Machine-learning estimates, not calculations

Formula & Symmetry & Case & Theory & Remark & Result \\
\hline
monoclinic HfO2 & - & one Cr atom in an interstitial position and one Cu atom in an interstitial position on neighbouring sites & ML-predicted HSE06 & - & fixed-charge binding energy (q = +4) -0.45 eV \\
4H-SiC & - & N on the C sublattice in the first coordination shell of substitutional Zn on the C site & estimated HSE06 & - & binding energy (positive if they attract) (N_C(+1) + Zn_C(-1) → N_C–Zn_C(0)) 0.89 eV \\
sinoite (Si2N2O) & - & nearest-neighbour pair of a single C atom replacing N and the Cu interstitial & ML-HSE06 & shallow levels aren't counted & +2/+1 level, VBM-referenced 0.38 eV \\
InGaZnO4 & P2/m & complex of substitutional boron on the gallium sublattice and rhenium substituting for gallium, an ordered alloy & ML-estimated HSE06 & shallow levels aren't counted & transition level above valence band (+2/+1) 2.36 eV \\
α-quartz SiO2 & - & C_O-Be_i complex & ML-HSE06 & - & defect-pair binding energy for C_O(0) + Be_i(0) → C_O–Be_i(0) 4.39 eV \\
wurtzite BeO & P63mc & complex of one Ti atom in place of a host Be atom and a single Zn atom replacing Be at nearest-neighbour separation & estimated HSE06 & - & binding energy (positive if they attract) (between neutral defects) 0.32 eV \\
A-type La2O3 & - & interstitial Ni in the first coordination shell of an interstitial Ni atom & ML-HSE06 & - & neutral-state association energy 0.43 eV \\
beta-Ga2O3 & - & one Ga atom in an interstitial position in the first coordination shell of an interstitial Ga atom & ML-HSE06 & - & binding energy (positive if they attract) (Ga_i(+1) + Ga_i(+1) + 2 e⁻ → Ga_i–Ga_i(0)) 0.69 eV \\
bulk hexagonal BN & - & +2 state of Co(i) & ML-r2SCAN & - & long-range migration barrier 0.43 eV \\
HfZrO4 & Pc & -2 state of Se atom at an interstitial site, ordered ferroelectric & ML-estimated r2SCAN & - & energy barrier for diffusion (excluding formation) 1.16 eV \\
θ-Al2O3 & - & Ga at a site normally held by Al directly beside the N-on-O substitution & estimated HSE06 & shallow levels aren't counted & energy of the 0/-1 transition above the valence band top 2.53 eV \\
zinc-blende AlAs & - & nearest-neighbour pair of an interstitial Na atom and the Na-on-Al substitution & estimated HSE06 & - & binding energy, neutral complex from neutral partners 2.39 eV \\
YF3 & Pnma & Ge on interstitial sites in the +2 charge state, orthorhombic & estimated r2SCAN & - & migration barrier 1.33 eV \\
monoclinic ZrO2 & P21/c & As_O-Hf_Zr complex & surrogate HSE06 & - & binding energy (positive if they attract) (As_O(+7) + Hf_Zr(0) → As_O–Hf_Zr(+7)) 0.14 eV \\
wurtzite GaN & - & Cr_i defect with a single Na interstitial as its nearest neighbour & estimated HSE06 & - & binding energy (attraction positive) for Cr_i(+2) + Na_i(+1) → Cr_i–Na_i(+3) -0.65 eV \\
ZnTe & F-43m & Si_Zn substitutional defect and Nb on the Zn sublattice side by side & ML-predicted HSE06 & - & reaction energy gain for Nb_Zn(0) + Si_Zn(0) → Nb_Zn–Si_Zn(0) 0.32 eV \\
InP & F-43m & Bi interstitial with charge +1, zinc-blende & surrogate HSE06 & - & rate-limiting migration barrier 1.01 eV \\
zinc-blende CdTe & - & Au atom at an interstitial site in the +3 charge state & surrogate r2SCAN & - & migration barrier 0.94 eV \\
silicon & - & interstitial C atom paired with P at a site normally held by Si at nearest-neighbour distance & ML-predicted HSE06 & - & binding energy with the Fermi level at the conduction band's bottom 1.11 eV \\
rutile (TiO2) & - & nearest-neighbour configuration of a single Ti interstitial and substitutional Cu on the Ti site & ML-estimated HSE06 & shallow levels aren't counted & transition level for +4/+3 relative to the VBM 0.12 eV \\
Sc2O3 & Ia-3 & Ag_i [+2], bixbyite & ML-predicted r2SCAN & - & migration energy 1.64 eV \\
wurtzite AlN & P63mc & Be on the Al sublattice paired with an extra N atom between lattice sites at nearest-neighbour distance & estimated HSE06 & shallow levels aren't counted & thermodynamic 0/-1 level above the valence band 2.97 eV \\
zinc-blende GaAs & - & Li_Ga substitutional defect as a nearest neighbour of one H atom in an interstitial position & ML-HSE06 & shallow levels aren't counted & location of ε(0/-1) above the valence band edge 0.02 eV \\
rock-salt MgO & - & F on the O sublattice and Zn occupying one Mg site on neighbouring sites & ML-predicted HSE06 & - & complex binding energy for total charge +2 -0.34 eV \\